Estimates from a network trained on simulations for known or invented materials:

ML-r2SCAN+rVV10 run on Au15In4MnS20 [I-4, No. 82] finished: shear modulus = 11.3 GPa